Estimates, from a fitted model

Columns: ML-estimated hardness [gigapascals]; ML-estimated linear thermal expansion coefficient [10⁻⁶ K⁻¹]; ML-estimated Young's modulus [GPa]; ML-estimated atomic volume [Å³ per atom]; ML-estimated heat of formation [eV per atom]
PbFeMnB₂: 7.4 13 170 12.06 -0.10
Ag2Cl7B3S: 1.19 26 13 23.0 -0.8
Au₃Ir: 1.70 11 120 16.05 0.19
InK₃Se₃: 0.77 26 22 33.3 -1.2
Mn0.95Re0.05: 7.1 19 210 12.20 -0.04
CaZn₃Sn₄O₁₂: 9.5 9 210 11.45 -2.1
Mg₆Ga₃BiS₁₂: 2.79 10 70 21.1 -1.2
NdRh2P2: 6.8 12 210 16.07 -1.2
Zr2Ge: 9.5 9 210 19.82 -0.8
Ti4.5864Nb0.5096Si2.712Al0.192: 13.3 10 240 15.61 -0.75
Ca₀.₂₅Y₀.₇₅: 0.61 14 41 35.7 -0.01
LaAg₂: 1.68 16 47 24.0 -0.27
CaMg₂Sn: 2.29 20 62 25.6 -0.42
Ti₀.₆W₀.₄C: 33.7 7.0 521 10.22 -0.69
TmRh₃As: 4.20 11 170 15.86 -0.9
Si₃PB₃: 19.1 4.7 300 12.52 -0.26
InSnTiV: 3.72 12 130 18.45 -0.24
SbF₅ (space group Cmc2₁, #36): 1.49 25 35 15.07 -2.3
LaCuSeS (space group P3m1, #156): 2.32 14 80 22.1 -1.6
Nb₀.₉BW₀.₁: 22.8 6.1 490 11.24 -0.78
Ta₀.₉Re₀.₁: 4.19 6.7 230 17.74 -0.10
Ta₀.₉₃Hf₀.₀₇C: 20.5 6.9 511 11.11 -0.76
Li₂In₃Pt: 2.73 20 73 18.39 -0.47
Tb₃SbO₃: 6.2 12 110 18.92 -3.1